These calculated values have been blurred a little, so none is exact.

Our approximate r2SCAN+rVV10 with HSE06 band edges estimate of the conduction band lineup (GaGeTe measured from BiI₃) for monolayer GaGeTe stacked on monolayer BiI₃ is about 0.84 eV.
We report the approximate r2SCAN+rVV10 with HSE06 band edges conduction band lineup (SrFI measured from PtTe₂) for SrFI on PtTe2 as about 2.41 eV.
For monolayer PbI₂ stacked on monolayer phosphorene, the conduction band lineup (PbI₂ measured from phosphorene) at the approximate r2SCAN+rVV10 with HSE06 band edges level of theory is -0.37 eV.
Approximate r2SCAN+rVV10 with HSE06 band edges | monolayer ZrNCl stacked on monolayer phosphorene | conduction band lineup (ZrNCl measured from phosphorene) | about -0.4 eV
